β-(In0.25Ga0.75)2O3/β-(Al0.25Ga0.75)2O3 heterostructure on β-AlIn0.5Ga0.5O3(001)
functional: an ML model of a dielectric-dependent hybrid with spin–orbit coupling
remark: this method failed a lab check
valence-band offset (β-In0.5Ga1.5O3 minus β-Al0.5Ga1.5O3): 0.0 eV

Rb3FeO3 (No. 12)
functional: ML-r2SCAN+U
remark: without LO-TO splitting
highest optical phonon frequency at Γ: 646 1/cm

a-Sn0.7Mg0.15Ge0.15Ox
functional: ML-r2SCAN+rVV10
remark: a learned potential made the glass
tensile modulus: 120 GPa

AgCuAl2Te4 (No. 121), titanium on the aluminum site
functional: ML-r2SCAN+rVV10 with HSE06 band edges
remark: further charges may be stable
ε(0/-) − Ev: 1.1 eV